crystal	symmetry	case	functional	remark	result
InAs0.6875P0.3125/GaAs0.375Sb0.625 on InP(001)	-	-	ML-HSE06 + SOC	this method failed a lab check	band offset VBM(first layer) − VBM(second layer) -0.52 eV
Ni3AuZn4	I4/mmm	-	ML-r2SCAN	-	intrinsic resistivity at 300 K 5.3 μΩ·cm
interface of Zn0.375Mg0.625Se0.625Te0.375 with GaSb on a (001) InP substrate	-	-	ML-HSE06 + SOC	this method failed a lab check	band offset VBM(first layer) − VBM(second layer) -1.66 eV
PdPt14Zn	Amm2	-	ML-r2SCAN	-	bulk modulus 253 GPa
Bi14Ni3In3	P42/nmc	-	ML-r²SCAN, from the Fermi surface	-	⟨ħω_p⟩ 3.41 eV
Hf2OH2	P-3m1	-	ML-r2SCAN	-	shear modulus μ 71 GPa
N2Pd4Zn3Cr	P-4m2	-	ML-r²SCAN+rVV10	-	plasma frequency 2.90 eV
Y3MgAl	Cmcm	-	ML-r2SCAN	-	bulk modulus 50.8 GPa
Zn3GeTe2F6	C2	-	ML-HSE06	-	predicted band gap 2.84 eV
Gd3FeS6	Cmc21	-	ML-HSE06, on the structure from r²SCAN	-	ion-clamped dielectric constant 6.19
Na2Bi4O7	I41cd	-	ML-r2SCAN	-	static dielectric constant κ 17.0
interface of Zn0.875Mg0.125S0.25Te0.75 with In0.25Al0.75As0.625Sb0.375 on a (001) InP0.4375Sb0.5625 substrate	-	-	ML-HSE06 + SOC	this method failed a lab check	band offset VBM(first layer) − VBM(second layer) -0.33 eV
amorphous TaZnYOx (Ta:Zn:Y = 65:21:14)	-	-	ML-r²SCAN+rVV10	a learned potential made the glass	Young's modulus E 97 GPa
a-B0.7Sc0.3O1.5/single-layer WSe2	-	-	ML-r²SCAN with hybrid band edges	a learned potential made the glass; this method failed a lab check	band offset CBM(insulator) − CBM(semiconductor) 2.13 eV
CdSe0.375Te0.625/Hg0.375Cd0.625S0.3125Te0.6875 on GaSb(001)	-	-	ML-HSE06 + SOC	this method failed a lab check	band offset VBM(first layer) − VBM(second layer) -0.13 eV
Au	I41/amd	dilute Ru solute	ML-r2SCAN	-	solution energy E_sol (elemental solute reference) 1.36 eV